Within ML-r²SCAN+rVV10, In1 K1 S2 [C2/c, #15] is found to have a formation energy per atom of -1.1 eV/atom.

Within ML-HSE06 hybrid DFT, amorphous Ge₁₄.₇La₉.₇Ta₉O₆₆.₆ (remark: a learned potential made the glass) is found to have an estimated energy gap including band tails of 5.0 eV.

Within ML-r2SCAN meta-GGA, amorphous SiO2/HfO2 with an oxide layer of 75% Ce and 25% Sn (remark: a learned potential made the glass; this method failed a lab check; the HfO2 is largely crystalline) is found to have a ΔVt of -0.42 V.

Nitrogen incorporated on the oxygen sublattice (NO) in Cu1 O6 Si2 Zn1 [C2/c, #15] was studied in ML-DD-RSH-CAM (remark: further charges may be stable), where its ε(0/-1) − E_v equals 3.7 eV.

Within ML-r²SCAN+rVV10 with HSE06 band edges, Sc(0001) on Si3N4(10−10) (α-silicon nitride structure) is found to have a Schottky barrier height for electrons of 3.1 eV.

Within ML-r²SCAN+rVV10, the (0001) surface of Ag1 Nd2 O4 Tl1 [R-3m, #166] (remark: 4f levels left out) is found to have a VBM depth below vacuum of 5.3 eV.

Within ML-r2SCAN meta-GGA, Cs1 Rb1 S4 Sm1 Y1 [Pmma, #51] is found to have an electronic contribution to the dielectric constant from r2SCAN of 4.6.

Within ML-r2SCAN meta-GGA, Cl1 H1 Na2 O1 [P2₁/m, #11] is found to have a hole effective mass m_h* of 6 mₑ.

A neutral iron-site vacancy (VFe) in Fe4 N1 Si3 [Fmm2, #42] (Fe-rich chemical potentials) was studied in ML-r2SCAN meta-GGA, where its defect formation energy equals 0.7 eV.

Within ML-HSE06 hybrid DFT, the niobium self-interstitial (Nbᵢ) in La1 Nb1 O4 [C2/c, #15] (remark: further charges may be stable) is found to have an ε(+1/0) − E_v of 4.2 eV.

Nb1 O64 Sr24 V15 [R3m, #160] was studied in ML-r2SCAN meta-GGA, where its estimated E_gap equals 4.0 eV.

amorphous Al₁₅.₈Hf₁₃.₇Ta₅.₆O₆₅ was studied in ML-r²SCAN with HSE06's shift (remark: a learned potential made the glass; this method failed a lab check), where its estimated E_g (Tauc) equals 5.1 eV.

Within ML-r²SCAN+rVV10, amorphous Si–B–Al–O–N (30.4 at.% Si, 6.2 at.% B, 2.3 at.% Al, 35.4 at.% O and 25.6 at.% N) (remark: a learned potential made the glass) is found to have a formation energy relative to the pure elements of -2.0 eV/atom.

Within ML-r²SCAN+rVV10, the (001) surface of Zn2RuCl6 [C2/m] is found to have a surface formation energy of 0.1 J/m^2.

Bi₂TeO₅(100) on a rhombohedral alumina(01-12) substrate, lattice match 2 was studied in ML-r²SCAN+rVV10 (remark: this method failed a lab check), where its work of separation equals 1.0 J/m^2.

Within ML-HSE06 with spin–orbit coupling, the In₀.₇₅Ga₀.₂₅As₀.₉₃₇₅Sb₀.₀₆₂₅/Al₀.₉₃₇₅Ga₀.₀₆₂₅As₀.₃₁₂₅Sb₀.₆₈₇₅ interface on a (001) AlAs₀.₈₇₅Sb₀.₁₂₅ substrate (remark: this method failed a lab check) is found to have a conduction band offset E_c(Al₀.₉₃₇₅Ga₀.₀₆₂₅As₀.₃₁₂₅Sb₀.₆₈₇₅) − E_c(In₀.₇₅Ga₀.₂₅As₀.₉₃₇₅Sb₀.₀₆₂₅) of 0.8 eV.

Dy1 Ga3 La1 Rh1 Zn11 [C2/m, #12] was studied in ML-r2SCAN meta-GGA, where its ρ(300 K) equals 30 μΩ cm.

monoclinic bismuth vanadate (010) on an InGaAs₂(001) [zincblende (100)] substrate was studied in ML-r²SCAN+rVV10 (remark: this method failed a lab check), where its work of separation equals 0.6 J/m^2.

The Ru–Sn antisite pair in Ca1 Ru8 Sn4 Sr3 [P2₁, #4] (charge: 0) was studied in ML-r2SCAN meta-GGA, where its antisite pair formation energy (nearby sites) equals 1.2 eV.

Within ML-r2SCAN meta-GGA, VSn on zirconia (remark: a learned potential made the glass) is found to have a work of separation W_sep without relaxation of 0.9 J/m^2.

Within ML-r²SCAN+U, N2 O6 Zn1 [I-42d, #122] is found to have an electron effective mass m* of 5 mₑ.

Cr2 Cs6 Na2 O15 Ti4 [P4/nmm, #129] was studied in ML-HSE06 hybrid DFT, where its estimated E_gap equals 3.5 eV.

Within ML-r²SCAN+U+rVV10, with HSE06's ε∞, Cu4 Fe1 O6 Ti1 [P1, #1] is found to have a static dielectric constant of 20.

Within ML-r²SCAN with HSE06's shift, amorphous Al₂₂.₃Hf₁₁.₉Sr₄.₂O₆₁.₅ (remark: a learned potential made the glass; this method failed a lab check) is found to have an estimated E_g (Tauc) of 5.8 eV.

Within ML-r2SCAN meta-GGA, RuO2 on AlAs(001) is found to have an interface energy of -4.3 J/m^2.

Ag3 Al4 Li1 S4 Te4 [P2₁2₁2₁, #19] was studied in ML-r2SCAN meta-GGA, where its directionally averaged lattice thermal conductivity κ_l at 300 K for a monoisotopic composition (Peierls–Boltzmann equation, r2SCAN) equals 0.7 W/mK.

Within ML-r2SCAN meta-GGA, Cu1 Se3 Sn1 Y1 [Cmcm, #63] is found to have an electron effective mass m* of 0.5 mₑ.

Boron incorporated on the oxygen sublattice (B_O) in Al1 O8 Se2 V1 [P2₁/c, #14] was studied in ML-r²SCAN with HSE06 band edges (remark: further charges may be stable), where its ε(0/-1) − E_v equals 3.0 eV.

potassium telluride (110) contacted by iridium oxide (100) was studied in ML-r²SCAN+rVV10 with HSE06 band edges (remark: this method failed a lab check), where its Schottky barrier height for electrons equals 1.2 eV.

Bi1 Sb3 Sr4 [P-1, #2] was studied in ML-r2SCAN meta-GGA, where its incompressibility equals 33 GPa.

the β-Al₁.₂₅In₀.₂₅Ga₀.₅O₃/β-Al₀.₂₅In₀.₅Ga₁.₂₅O₃ interface on a (−201) β-Ga₂O₃ substrate was studied in an ML model of a dielectric-dependent hybrid with spin–orbit coupling (remark: this method failed a lab check), where its valence band offset E_v(β-Al₁.₂₅In₀.₂₅Ga₀.₅O₃) − E_v(β-Al₀.₂₅In₀.₅Ga₁.₂₅O₃) equals -0.5 eV.

Within ML-r2SCAN meta-GGA, As2 Ba1 Ge1 [I-42d, #122] is found to have an estimated E_gap of 0.4 eV.